Surrogate-model predictions for possibly hypothetical materials (not first-principles results).

[ML-r2SCAN] Ga3 Rh2 Ru1 Sc3 (space group P-62m): shear modulus = 38.4 GPa
[ML-r²SCAN and r²SCAN+rVV10] Mg2 S1 Se1 Te2 Zn2 (space group C2): high-frequency dielectric constant ε_∞ = 5.63